# Output of a DFT surrogate for real and hypothetical materials (not first-principles results)

Compound & Space group & Case & Functional & Remark & (0/-) thermodynamic transition level above the valence band edge [eV] \\
\hline
MgHgZn$_2$Se$_4$ & I$\bar{4}$2m & lithium-on-mercury substitution ($\mathrm{Li_{Hg}}$) & ML-r2SCAN+rVV10 with HSE06 band edges & further charges may be stable & 0.2 \\
CuMg$_2$GaSe$_4$ & I$\bar{4}$2m & lithium-on-magnesium substitution ($\mathrm{Li_{Mg}}$) & ML-r2SCAN with HSE06 band edges & further charges may be stable & 0.5 \\
CaNd$_{16}$Y$_8$Mg$_7$Cl$_8$O$_{40}$ & P2$_1$ & oxygen interstitial ($\mathrm{O_{i}}$) & ML-DD-RSH-CAM & further charges may be stable; 4f levels left out & 3.2 \\
Sr$_4$SiN$_4$ & R3m & antisite silicon on the nitrogen sublattice ($\mathrm{Si_{N}}$) & ML-r2SCAN with HSE06 band edges & further charges may be stable & 1.4 \\